Estimates, from a fitted model

Columns: ML-estimated band gap [eV]; ML-estimated Debye temperature [kelvin]; ML-estimated average volume per atom [Å³/atom]; ML-estimated formation energy [eV/atom]
Sr2V3O9 1.7 422 13.4 -2.8
Sm2InI9 2.4 118 41 -1.3
TlLaS3 2.0 214 26 -1.4
K2BaMn0.2Se0.8P2O8 3.9 339 15.5 -2.6
Cs6Co(TeO5)2 2.7 195 22 -1.6
Si0.8Ge0.2O2 7.3 522 12.8 -2.9
SrIn1.98Bi0.02O4 3.8 421 13.2 -2.3
Sb2Te0.17Se2.83 1.0 177 27 -0.24